At the ML-DFT-r2SCAN level, orthorhombic Fr2GeP2 [Amm2] shows an estimated band gap Eg of 1.33 eV. According to ML-DFT-HSE06, pyrochlore Hg2Ni2SF6 has an estimated band gap Eg of 2.77 eV.